Surrogate-model predictions for real and hypothetical materials (not first-principles results).

PtSn₂ contact on ZnSe(001) / ML-r2SCAN meta-GGA / interface energy per unit area: 0.79 J/m²
Ca₂N contact on InGaAs₂(110) / ML-r2SCAN meta-GGA / interface energy per unit area: -0.69 J/m²